Estimated by a model fitted to DFT

half-Heusler LiZnN(100) on a hexagonal CdS(11-20) substrate | surrogate r²SCAN+rVV10 | work of separation: 0.67 J/m^2
hexagonal Ta2AlC(0001) on a trigonal CaMg2Sb2(0001) substrate | surrogate r²SCAN+rVV10 (remark: this method failed a lab check: work of separation) | work of separation: 2.17 J/m^2
hexagonal La(0001) on a hexagonal CrSb(10-10) substrate | surrogate r²SCAN+rVV10 | work of separation: 2.3 J/m^2
AlB2-type YSi2(11-20) on a tetragonal NbAs(101) substrate | surrogate r²SCAN+rVV10 | work of separation: 2.04 J/m^2
Fm-3m Ag(110) on P213 PdGa(110) | surrogate r²SCAN+rVV10 | work of separation: 2.57 J/m^2
NaCl-type LaBi(100) on a trigonal SiTe2(0001) substrate | surrogate r²SCAN+rVV10 | work of separation: 0.88 J/m^2
Pt(001)–rock salt-type TiC(110) interface | surrogate r²SCAN+rVV10 (remark: this method has passed no lab check, and failed one on pairs that react) | work of separation: 4.94 J/m^2
Fd-3m ScNi2(100) on P-6m2 NbN(10-10) | surrogate r²SCAN+rVV10 | work of separation: 3.19 J/m^2
P-3m1 PtSe2(0001) on R-3m RbHoO2(10-11) | surrogate r²SCAN+rVV10 (remark: this method failed a lab check: work of separation) | work of separation: 0.34 J/m^2
Fm-3m Co2FeAl(110) on Pm-3m MgPd(110) | surrogate r²SCAN+rVV10 | work of separation: 3.25 J/m^2
hexagonal Nb2AlC(0001) on a tetragonal HgCdTe2(100) [zincblende (110)] substrate | surrogate r²SCAN+rVV10 (remark: this method failed a lab check: work of separation) | work of separation: 2.54 J/m^2
cubic Ir(111) on a hexagonal TaB2(10-12) substrate | surrogate r²SCAN+rVV10 | work of separation: 4.62 J/m^2
orthorhombic Pd7Se4(110) on a γ′-Cu3Al(001) substrate | surrogate r²SCAN+rVV10 | work of separation: 2.53 J/m^2
orthorhombic NiGe(001) on an orthorhombic Ag2BaSnS4(010) substrate | surrogate r²SCAN+rVV10 (remark: this method failed a lab check: work of separation) | work of separation: 0.88 J/m^2
defect chalcopyrite ZnAl2Te4(100) on a triclinic Nb2Se9(010) substrate | surrogate r²SCAN+rVV10 | work of separation: 0.35 J/m^2
Ag(111)–Nb-ended 211 MAX-type Nb2AlC(0001) interface | surrogate r²SCAN+rVV10 (remark: this method has passed no lab check, and failed one on pairs that react) | work of separation: 3.28 J/m^2
cubic SrHg(111) on a cubic SrTiO3(110) substrate | surrogate r²SCAN+rVV10 (remark: this method failed a lab check: work of separation) | work of separation: 1 J/m^2
cubic ScAs(100) on a tetragonal Zr2Si(101) substrate | surrogate r²SCAN+rVV10 | work of separation: 1.72 J/m^2
I4/mcm Ir3Si(001) on Fd-3m Bi2Ir2O7(100) | surrogate r²SCAN+rVV10 | work of separation: 2.3 J/m^2
β-Ta2N(0001) on an orthorhombic In4Te3(010) substrate | surrogate r²SCAN+rVV10 (remark: this method failed a lab check: work of separation) | work of separation: 2.24 J/m^2
Hf(0001) on N-ended Ta2N(11−21) (ε-Fe2N structure) | surrogate r²SCAN+rVV10 (remark: this method has passed no lab check, and failed one on pairs that react) | work of separation: 4.47 J/m^2
Pm-3m LaSn3(110) on Fm-3m NaBr(110) | surrogate r²SCAN+rVV10 (remark: this method failed a lab check: work of separation) | work of separation: 0.42 J/m^2
Fd-3m YIr2(100) on P6/mmm ScB2(0001) | surrogate r²SCAN+rVV10 | work of separation: 4.98 J/m^2
tetragonal Ta2Se(001) on a β-Mo2N(001) substrate | surrogate r²SCAN+rVV10 | work of separation: 1.15 J/m^2
trirutile MgTa2O6(100) on a cubic CaSe(100) substrate | surrogate r²SCAN+rVV10 | work of separation: 0.5 J/m^2
cubic Cu3Au(100) on a fcc Cu(111) substrate | surrogate r²SCAN+rVV10 | work of separation: 3.57 J/m^2
trigonal Ag2F(01-11) on an orthorhombic FeAl3Si2(001) substrate | surrogate r²SCAN+rVV10 | work of separation: 2.48 J/m^2
cubic YP(100) on a B2 HoMg(100) substrate | surrogate r²SCAN+rVV10 | work of separation: 1.63 J/m^2
orthorhombic ZrPtGe(001) on a trigonal CaCd2As2(10-11) substrate | surrogate r²SCAN+rVV10 (remark: this method failed a lab check: work of separation) | work of separation: 1.45 J/m^2
cubic TiRu(100) on a tetragonal Ta2Ni(211) substrate | surrogate r²SCAN+rVV10 | work of separation: 5.1 J/m^2
I-4 Zr3Te(110) on Cmcm CaAg(001) | surrogate r²SCAN+rVV10 | work of separation: 2.14 J/m^2
rhombohedral KSmS2(0001) on a cubic CrN(100) substrate | surrogate r²SCAN+rVV10 | work of separation: 0.34 J/m^2